a-HfO₂-La₂O₃-ZrO₂ (molar ratio 52.1:18.3:29.6) by ML-DFT-r2SCAN (remark: a learned potential made the glass) → ε(0) 22
amorphous Se69Zn19Si12 oxide by ML-DFT-r2SCAN (remark: a learned potential made the glass) → ε(0) 9